Estimates from a network trained on simulations (not calculations):

1. amorphous Zr83Mg17 oxide: ML-r2SCAN with HSE06's shift (remark: a learned potential made the glass; this method failed a lab check) predicted optical gap E_opt from Tauc extrapolation 5.17 eV
2. Nb0.64Ge0.36O2.32 glass: ML-r2SCAN with HSE06's shift (remark: a learned potential made the glass; this method failed a lab check) predicted optical gap E_opt from Tauc extrapolation 4.44 eV